README: all listed values are machine-learned estimates of what the stated method would give and should not be cited as calculations or measurements. Some random noise has been added.

For interstitial Cl next to interstitial Pd in CaF2 (Fm-3m), the ML-estimated HSE Eb for neutral defects (energy cost of separating the pair) is 6.4 eV.
System: the sulfur–bromine complex (S_O–Br_O) in rhombohedral LaAlO3; functional: ML-estimated HSE; binding energy (neutral defects, energy cost of separating the pair): about 0.5 eV.
The ML-estimated HSE number for the pairing energy for neutral defects (> 0 is attractive) of As on F's site next to interstitial N in CaF2 (Fm-3m) is 5.1 eV.
When the Sn_Si substitutional defect at the Si(111) face beneath a layer of PdGe (MnP type) (remark: an idealized interface) is treated with ML-estimated r²SCAN, the segregation energy is -0.3 eV.
Q: What is the ML-estimated r²SCAN best-site segregation energy for arsenic occupying one Si site at the boundary between Si(001) and a film of LaGa$_{2}$ (remark: an idealized interface)? A: about -1.3 eV.
The ML-estimated HSE number for the binding energy (positive if they attract) (between neutral defects) of S on Ge's site next to interstitial Pt in zinc-blende SiGe (F-43m, an ordered alloy) is 1.5 eV.
ML-estimated HSE | the F-Si pair (F_i–Si_Sb) in GaSb-I | binding energy for neutral pair from neutral constituents (energy released on pairing) | about 0.68 eV
ML-estimated HSE predicts the binding energy E_b (neutral pair from neutral constituents, > 0 is attractive) for a defect pair of sodium substituting for silicon and a palladium interstitial in beta-Si3N4 to be 5.1 eV.
Next is an interstitial Mo atom neighboring an interstitial Cr atom in diamond cubic silicon (Fd-3m, no. 227), where ML-estimated HSE puts the E_bind (positive = bound) for neutral defects at 1.2 eV.
Turning to a layer of Pd(111) on a substrate of Hf-ended SrHfO$_{3}$(101) with 10.5 atoms/nm² of chlorine sandwiched between them (remark: this method failed a lab check: a work of adhesion's change between two substrates), the ML-estimated r²SCAN+rVV10 work of separation after relaxation amounts to 1.0 J m⁻².
ML-estimated r²SCAN | an interface holding nitrogen at a dose of 4.7e14 cm^-2 between Cr(110) and NaTaO$_{3}$(001) (remark: not checked against measurements) | separation energy per unit area (after relaxation, impurity kept on the side that minimizes the energy) | 1.4 J m⁻²
Within ML-estimated r²SCAN, the film-substrate work of separation (including relaxation, with the impurity remaining on the surface where it is more stable) for the Os(0001)/Nb$_{2}$O$_{5}$(111) interface with chlorine at 6.0 atoms per nm² (remark: not checked against measurements) comes to about 0.2 J m⁻².
The interfacial segregation energy for an extra ruthenium atom between lattice sites at the buried interface of a-Zr$_{0.7}$La$_{0.3}$O$_{1.85}$-covered Si(001) (remark: an idealized interface; a learned potential made the glass), according to ML-estimated r²SCAN, is -0.1 eV.
The segregation energy per atom (most stable interface position minus a position inside the semiconductor) for a substitutional boron atom at the boundary between Si(110) and a film of Ru (remark: an idealized interface), according to ML-estimated r²SCAN, is about -1.2 eV.
The value we adopt for the ML-estimated HSE interstitial-to-cluster binding energy of the complex formed when the Cl_i defect joins the vacancy-centred P2V cluster in diamond-cubic Ge (remark: all defects neutral) is about 3.25 eV.
Our ML-estimated r²SCAN estimate of the film-substrate work of separation (including relaxation, with the impurity remaining on the surface where it is more stable) for the Na(110)/rock salt-structured TaN(001) stack with boron at 0.56 monolayer coverage between the layers (remark: not checked against measurements) is 0.9 J m⁻².
ML-estimated r²SCAN predicts the best-site segregation energy (interface minus semiconductor interior) for the molybdenum interstitial at the buried interface of V$_{3}$B$_{2}$-covered Si(001) (remark: an idealized interface) to be -2.4 eV.
